Estimated by a model fitted to DFT

* I4/mcm Mo5Si3(100) on I4/mmm TiAl3(101): ML-estimated r²SCAN+rVV10 work of separation (WoS) 4 J/m²
* GaAs(110)/Ba<sub>2</sub>MgWO<sub>6</sub>(100): ML-estimated r²SCAN+rVV10 work of separation (WoS) 0.6 J/m²